formula, symmetry, functional, mean interband ε2 from 800 to 2500 nm
cubic Fe₂MoGe, No. 225, ML-r2SCAN, 36.6